Estimates, from a fitted model

Columns: ML-estimated bulk modulus B [GPa]; ML-estimated hardness [gigapascals]; ML-estimated shear modulus [GPa]; ML-estimated enthalpy of formation ΔH_f [eV/atom]
iron nickel phosphide (Fe1.4Ni1.6P) (I-4, No. 82): 181, 5.7, 68, -0.44
niobium gallium carbide (Nb2Ga2C): 166, 4.26, 92, -0.49
cadmium palladium antimonide (CdPdSb): 94, 2.70, 26.6, -0.40
In3P2: 59, 3.16, 28.3, -0.26
cesium europium chloride (Cs4EuCl6): 16.2, 0.68, 7.9, -2.38
PrRu4Ge12: 132, 6.8, 68, -0.35
samarium tantalum sulfide (Sm3TaS8): 75, 3.43, 37.3, -1.87
Ce-Sn compound CeSn2: 59, 2.02, 33.2, -0.68
Bi2Te2.57Se0.43: 37.0, 0.99, 19.1, -0.18
zirconium cobalt rhenium arsenide (ZrCoReAs): 203, 8.6, 94, -0.59
tantalum nickel oxide (Ta2Ni4O9): 189, 9.4, 83, -2.11
samarium zinc magnesium arsenide (SmZn2.98Mg0.02As3): 65, 3.65, 38.5, -0.65
Y3Ta8Ge3N5O20: 163, 10.5, 84, -2.60
In-Pt compound InPt2: 187, 4.37, 58, -0.49
rubidium iridium oxide (Rb2IrO3) (C2/m, No. 12): 46.8, 3.56, 19.4, -1.33
iron iodide (FeI): 22.4, 1.27, 11.5, -0.27
zirconium scandium iridium antimonide (Zr0.224Sc0.896Ir0.98Sb0.9): 143, 7.0, 61, -1.02
cadmium silicide (CdSi): 65, 2.72, 27.3, 0.09
CaCuO6V2: 86, 7.3, 44.0, -2.44
Y3Bi: 53, 1.87, 30.6, -0.60
MgAg2S2O12H8: 40.1, 1.63, 15.4, -1.33
Ni0.95Co0.05F2: 114, 3.26, 45.3, -2.27
Zn-Bi compound Zn3Bi2: 46.4, 1.02, 15.1, -0.02
Ca3Al2Se5Cl2: 35.5, 2.08, 18.0, -1.88